- In0.0625Al0.75Ga0.1875Sb/AlSb heterostructure, strained to In0.375Al0.625As (001): ML-HSE06 + spin-orbit coupling (remark: this method failed a lab check) hole barrier from the first layer into the second 0.2 eV
- In0.75Al0.1875Ga0.0625As0.625Sb0.375/In0.0625Al0.9375As0.375Sb0.625 heterostructure, strained to In0.125Al0.875Sb (001): ML-HSE06 + spin-orbit coupling (remark: this method failed a lab check) hole barrier from the first layer into the second 0.1 eV
- Hg0.1875Cd0.8125S0.875Se0.125/GaSb heterostructure, strained to InP (001): ML-HSE06 + spin-orbit coupling (remark: this method failed a lab check) hole barrier from the first layer into the second -1.9 eV
- InP/AlP0.6875Sb0.3125 on Zn0.6875Mg0.3125Se(001): ML-HSE06 + spin-orbit coupling (remark: this method failed a lab check) hole barrier from the first layer into the second -0.2 eV
- Ga0.125In0.875As/Al0.25In0.75P heterostructure, strained to InP (001): ML-HSE06 + spin-orbit coupling (remark: this method failed a lab check) hole barrier from the first layer into the second 0.6 eV
- Ge0.375Sn0.625/Si0.78125Ge0.15625Sn0.0625 heterostructure, strained to Si0.75Ge0.25 (001): ML-HSE06 + spin-orbit coupling (remark: this method failed a lab check) hole barrier from the first layer into the second 1.0 eV
- In0.125Al0.25Ga0.625As0.25P0.25Sb0.5/ZnTe0.375Se0.625 heterostructure, strained to Al0.125Ga0.875Sb (110): ML-HSE06 + spin-orbit coupling (remark: this method failed a lab check) hole barrier from the first layer into the second 0.7 eV
- In0.0625Ga0.9375As0.8125Sb0.1875/In0.25Ga0.75As0.5P0.5 heterostructure, strained to InP (001): ML-HSE06 + spin-orbit coupling (remark: this method failed a lab check) hole barrier from the first layer into the second 0.3 eV
- In0.5625Al0.4375As0.875Sb0.125/Zn0.0625Cd0.9375S0.9375Se0.0625 heterostructure, strained to GaSb (001): ML-HSE06 + spin-orbit coupling (remark: this method failed a lab check) hole barrier from the first layer into the second 1.1 eV
- In0.125Al0.625Ga0.25N/Ga0.875Al0.125N heterostructure, strained to In0.125Ga0.875N (0001): ML-HSE06 + spin-orbit coupling (remark: this method failed a lab check) hole barrier from the first layer into the second -0.2 eV
- Ga0.875Al0.125P/Ga0.75Al0.25P heterostructure, strained to GaP (110): ML-HSE06 + spin-orbit coupling (remark: this method failed a lab check) hole barrier from the first layer into the second 0.1 eV
- AlSb0.9375As0.0625/Al0.375In0.625Sb heterostructure, strained to InAs0.375Sb0.625 (001): ML-HSE06 + spin-orbit coupling (remark: this method failed a lab check) hole barrier from the first layer into the second -0.2 eV
- Ge/AlP0.1875As0.8125 heterostructure, strained to Si0.5Ge0.5 (001): ML-HSE06 + spin-orbit coupling (remark: this method failed a lab check) hole barrier from the first layer into the second 1.3 eV
- In0.1875Al0.3125Ga0.5As/Al0.375Ga0.625As0.875Sb0.125 heterostructure, strained to GaAs (001): ML-HSE06 + spin-orbit coupling (remark: this method failed a lab check) hole barrier from the first layer into the second -0.1 eV
- In0.6875Al0.25Ga0.0625As/GaSb0.9375As0.0625 heterostructure, strained to GaAs (001): ML-HSE06 + spin-orbit coupling (remark: this method failed a lab check) hole barrier from the first layer into the second -1.0 eV
- In0.4375Al0.5625As0.875Sb0.125/Al0.5625In0.4375As heterostructure, strained to GaP (001): ML-HSE06 + spin-orbit coupling (remark: this method failed a lab check) hole barrier from the first layer into the second 0.3 eV
- Ga0.6875Al0.3125Sb/Ga0.375In0.625As heterostructure, strained to GaP0.25Sb0.75 (110): ML-HSE06 + spin-orbit coupling (remark: this method failed a lab check) hole barrier from the first layer into the second 0.7 eV
- Ga0.0625In0.9375As/GaSb0.8125As0.1875 heterostructure, strained to GaAs0.4375Sb0.5625 (110): ML-HSE06 + spin-orbit coupling (remark: this method failed a lab check) hole barrier from the first layer into the second -0.5 eV
- In0.25Al0.6875Ga0.0625As/ZnSe heterostructure, strained to GaAs (001): ML-HSE06 + spin-orbit coupling (remark: this method failed a lab check) hole barrier from the first layer into the second 0.7 eV
- CdS0.625Se0.1875Te0.1875/Al0.0625Ga0.9375As0.375Sb0.625 heterostructure, strained to InAs (001): ML-HSE06 + spin-orbit coupling (remark: this method failed a lab check) hole barrier from the first layer into the second -1.3 eV
- In0.4375Al0.5625As0.625Sb0.375/AlAs0.0625Sb0.9375 on In0.1875Al0.8125Sb(001): ML-HSE06 + spin-orbit coupling (remark: this method failed a lab check) hole barrier from the first layer into the second 0.0 eV
- AlSb0.8125As0.1875/Hg0.0625Zn0.8125Mg0.125Te heterostructure, strained to GaSb (001): ML-HSE06 + spin-orbit coupling (remark: this method failed a lab check) hole barrier from the first layer into the second 0.3 eV
- GaP0.75As0.25/Zn0.5Hg0.5S heterostructure, strained to GaAs (001): ML-HSE06 + spin-orbit coupling (remark: this method failed a lab check) hole barrier from the first layer into the second 0.8 eV
- MgS/Zn0.8125Hg0.1875Te heterostructure, strained to InP (001): ML-HSE06 + spin-orbit coupling (remark: this method failed a lab check) hole barrier from the first layer into the second -2.4 eV